compound	functional	remark	band offset VBM(first layer) − VBM(second layer) [eV]
In0.0625Ga0.9375As0.5P0.5/Zn0.25Mg0.75S heterojunction, (001) orientation, at the in-plane lattice constant of AlP	ML-HSE06 + spin-orbit coupling	this method failed a lab check	2.15